ML-r2SCAN+rVV10 predicts that amorphous strontium-carbon (45 at.% Sr and 55 at.% C, 2.632 g/cc) (remark: a learned potential made the glass; the potential biases the coordination) has a mean number of nearest neighbours of 6.

ML-r2SCAN+rVV10 gives amorphous germanium-selenium-sulfur (32 at.% Ge, 64 at.% Se and 4 at.% S) (remark: a learned potential made the glass) a mean number of nearest neighbours of 3.

ML-r2SCAN+rVV10 predicts that amorphous chromium-silicon-hydrogen (41 at.% Cr, 36 at.% Si and 23 at.% H, 2.321 g/cc) (remark: a learned potential made the glass; the potential biases the coordination) has a mean number of nearest neighbours of 6.

ML-r2SCAN gives tantalum-cobalt-aluminum-boron metallic glass (51 at.% Ta, 17 at.% Co, 16 at.% Al and 16 at.% B) (remark: a learned potential made the glass) a mean number of nearest neighbours of 12.

ML-r2SCAN+rVV10 predicts that a-C:H (49 at.% H, 1.680 g/cc) (remark: a learned potential made the glass; the potential biases the coordination) has a mean number of nearest neighbours of 3.

ML-r2SCAN+rVV10 predicts that amorphous germanium-selenium-sulfur (31 at.% Ge, 9 at.% Se and 60 at.% S) (remark: a learned potential made the glass) has a mean number of nearest neighbours of 3.

ML-r2SCAN+rVV10 gives nickel-hafnium-iron metallic glass (51 at.% Ni, 46 at.% Hf and 3 at.% Fe, 2.849 g/cc) (remark: a learned potential made the glass; the potential biases the coordination) a mean number of nearest neighbours of 9.

ML-r2SCAN predicts that cobalt-titanium-boron metallic glass (82 at.% Co, 12 at.% Ti and 6 at.% B) (remark: a learned potential made the glass) has a mean number of nearest neighbours of 12.

ML-r2SCAN+rVV10 predicts that amorphous Ge32As33Sb3Te32 (remark: a learned potential made the glass) has a mean number of nearest neighbours of 3.

ML-r2SCAN+rVV10 gives calcium-arsenic metallic glass (83 at.% Ca and 17 at.% As) (remark: a learned potential made the glass) a mean number of nearest neighbours of 11.

ML-r2SCAN+rVV10 predicts that amorphous germanium-arsenic-tellurium-sulfur (19 at.% Ge, 12 at.% As, 25 at.% Te and 44 at.% S) (remark: a learned potential made the glass) has a mean number of nearest neighbours of 3.

ML-r2SCAN predicts that amorphous cobalt-nickel-boron-phosphorus (51 at.% Co, 3 at.% Ni, 37 at.% B and 9 at.% P) (remark: a learned potential made the glass) has a mean number of nearest neighbours of 11.

ML-r2SCAN predicts that amorphous tungsten-nickel-tellurium (56 at.% W, 36 at.% Ni and 8 at.% Te) (remark: a learned potential made the glass) has a mean number of nearest neighbours of 12.

ML-r2SCAN+rVV10 predicts that amorphous magnesium-tellurium-selenium (19 at.% Mg, 37 at.% Te and 44 at.% Se) (remark: a learned potential made the glass) has a mean number of nearest neighbours of 3.

ML-r2SCAN+rVV10 gives amorphous arsenic-selenium-sulfur (27 at.% As, 59 at.% Se and 14 at.% S) (remark: a learned potential made the glass) a mean number of nearest neighbours of 2.

ML-r2SCAN+rVV10 gives amorphous Ge29As15S36Se20 (remark: a learned potential made the glass) a mean number of nearest neighbours of 3.